| formula | functional | unrelaxed work of separation [J/m²] |
|---|---|---|
| single-layer BiOI supported on Tl (10-10) | ML-r2SCAN+rVV10 | 0.32 |
| single-layer TiS3 supported on Pd (110) | ML-r2SCAN+rVV10 | 1.84 |
| monolayer Bi2Te3 on NbC(100) | ML-r2SCAN+rVV10 | 0.61 |
| single-layer PtTe2 supported on ZrSiTe | ML-r2SCAN+rVV10 | 0.29 |
| single-layer PtSe2 supported on Al (111) | ML-r2SCAN+rVV10 | 0.68 |
| monolayer α-In2Se3 (tetrahedral In down) on In(101) | ML-r2SCAN+rVV10 | 0.32 |
| single-layer InSe supported on HfN (100) | ML-r2SCAN+rVV10 | 2.21 |
| single-layer PdS2 supported on PdBi2 | ML-r2SCAN+rVV10 | 0.39 |
| monolayer PtSe2 on Sc(10-10) | ML-r2SCAN+rVV10 | 5.25 |
| single-layer h-BN supported on PtTe | ML-r2SCAN+rVV10 | 0.26 |
| single-layer WSi2N4 supported on ZrC (100) | ML-r2SCAN+rVV10 | 0.38 |
| single-layer PbI2 supported on VTe2 | ML-r2SCAN+rVV10 | 0.20 |
| single-layer WSi2N4 supported on CoSi2 (110) | ML-r2SCAN+rVV10 | 0.35 |
| single-layer PtS2 supported on Y (0001) | ML-r2SCAN+rVV10 | 4.60 |
| monolayer PdSe2 on TaS2 | ML-r2SCAN+rVV10 | 0.31 |
| single-layer phosphorene supported on IrTe2 | ML-r2SCAN+rVV10 | 0.33 |